Formula & Symmetry & Functional & Result \\
\hline
LiSr2CoH6 & P-3m1, trigonal & ML-r2SCAN & effective mass of holes in the c direction 7 m_0 \\
ScRu2In & P4/mmm & ML-r2SCAN & interband ε2 at 3 eV 15 \\